Estimated by a model fitted to DFT

ML-estimated HSE06 run on monoclinic ZrO2, nearest-neighbor pair of substitutional La on the Zr sublattice and a Ba atom occupying a Zr site (remark: shallow levels aren't counted) finished: distance of the +1/0 level below the conduction band = 4.71 eV
estimated HSE06 run on diamond (C), vacancy left by a missing C atom next to the Cr_C substitutional defect (remark: shallow levels aren't counted) finished: -1/-2 level below the conduction band minimum = 1.06 eV